MgPt(FeO₃)₂ (#148), at a temperature of 300 K
functional: ML-r2SCAN
lattice thermal conductivity (c): 11.8 W/(m K)

NaYO₂ (#1), at a temperature of 300 K
functional: ML-r2SCAN
lattice thermal conductivity (c): 3.8 W/(m K)